ML-RPBE predicts that the (112) face of Ba2Y (space group I41/amd) has a DFT (RPBE) adsorption energy for H* of -0.68 eV.
ML-r2SCAN+rVV10 with HSE06 band edges gives Cmc21 Si2N2O(110) on R-3m RbLaO2(10-14), fit 3 a valence band discontinuity ΔEv (positive if higher in Si2N2O) of -0.14 eV.
ML-r2SCAN with HSE06 band edges predicts that VP in contact with AlGaN2(0001) (remark: this method failed a lab check) has an electron injection barrier of 1.94 eV.
ML-r2SCAN with hybrid band edges predicts that the 4H-SiC/a-La0.7B0.3Se1.5 interface (remark: a learned potential made the glass; this method failed a lab check) has a conduction band discontinuity ΔEc (positive if higher in La0.7B0.3Se1.5) of 0.37 eV.